Surrogate-model predictions

1. 4H-carborundum, Ge(C)-Sr(Si) pair: surrogate HSE06 (remark: shallow levels aren't counted) transition level above valence band (+2/+1) 0.53 eV
2. Si (elemental silicon), Ag(Si)-Ga(Si) pair: ML-estimated HSE06 binding energy (positive if they attract) (Ag_Si(+1) + Ga_Si(-1) + h⁺ → Ag_Si–Ga_Si(+1)) 1.28 eV
3. monoclinic hafnium(IV) oxide, Cd(Hf)-H(i) pair: estimated HSE06 binding energy (positive if they attract) (Cd_Hf(-2) + H_i(-1) → Cd_Hf–H_i(-3)) -0.19 eV